{"formula": "NbTiO3N", "sg": "No. 12", "xc": "ML-r2SCAN+U", "effective mass of holes [mₑ]": 3}
{"formula": "rubidium beryllium bromide (RbBe2Br5)", "sg": "No. 5", "xc": "ML-HSE06", "predicted band gap Eg [eV]": 6.1}
{"formula": "K7O2BrCl2", "sg": "No. 139", "xc": "ML-HSE06", "predicted band gap Eg [eV]": 2.3}
{"formula": "yttrium iron niobium oxide (Y2FeNbO7)", "sg": "No. 74", "case": "(010) slab", "xc": "ML-r2SCAN", "ionisation energy [eV]": 5.3}
{"formula": "RuCu intermetallic", "sg": "No. 166", "case": "(0001) slab", "xc": "ML-RPBE", "ΔE_CH3* (RPBE) [eV]": 0.9}
{"formula": "Pnma Cs2S(001) on P42/mnm GeO2(101)", "xc": "ML-r2SCAN+rVV10 with HSE06 band edges", "valence band lineup (Cs2S measured from GeO2) [eV]": 2.5}
{"formula": "Be3SO6", "sg": "No. 148", "case": "S_i defect", "xc": "ML-r2SCAN with HSE06 band edges", "remark": "further charges may be stable", "ε(+/0) − Ev [eV]": 3.6}
{"formula": "indium gallium selenide (InGaSe)", "sg": "No. 139", "xc": "ML-r2SCAN+D4", "E_form [eV atom⁻¹]": -0.3}
{"formula": "Pd(111)/CaZrO3(001) interface", "xc": "ML-r2SCAN+rVV10 with HSE06 band edges", "n-type barrier height [eV]": 2.5}
{"formula": "ZnSiN2", "sg": "No. 33", "case": "V_Zn defect, under the most favorable growth conditions for the defect", "xc": "ML-r2SCAN with HSE06 band edges", "remark": "further charges may be stable", "defect formation enthalpy with the Fermi energy at midgap [eV]": 3.6}
{"formula": "1T-PtTe2(0001)/cubic K2PtCl6(110) interface", "xc": "ML-r2SCAN+rVV10 with HSE06 band edges", "remark": "this method failed a lab check", "n-type barrier height [eV]": 0.3}
{"formula": "Ga0.4375Al0.5625As/InN heterojunction, pseudomorphic on GaAs(001)", "xc": "ML-HSE06 with spin–orbit coupling", "remark": "this method failed a lab check", "conduction band lineup (InN measured from Al0.5625Ga0.4375As) [eV]": -1.3}
{"formula": "barium tantalum ruthenium oxide (Ba3Ta2RuO9)", "sg": "No. 164", "xc": "ML-r2SCAN+U and HSE06", "ε∞": 5.3}
{"formula": "amorphous Hf0.8Sc0.2O1.9/GaAs", "xc": "ML-r2SCAN with hybrid band edges", "remark": "a learned potential made the glass; this method failed a lab check", "conduction band offset (CBO, Hf0.8Sc0.2O1.9 relative to GaAs) [eV]": 2.1}
{"formula": "face-centered tetragonal In", "case": "dilute P impurity", "xc": "ML-r2SCAN", "solution energy relative to the elemental solute [eV]": 0.9}
{"formula": "CaLaSi2Ni4Ge2", "sg": "No. 31", "case": "(110) slab", "xc": "an ML model of the study of adsorption in HSE06+D4 (starting from r2SCAN's structures)", "HSE06-D4 adsorption energy of OH [eV]": -1.6}